Surrogate-model predictions

According to estimated HSE06, H_C–V_C pair in the +1 charge state in SiC (4H) has a migration barrier of 2.58 eV.
At the ML-predicted hybrid DFT (HSE06) level, vanadium hopping between interstitial positions in zirconium dioxide (ZrO2) (P4_2/nmc, no. 137) (tetragonal, 5+ charge state) shows a migration barrier of 2.43 eV.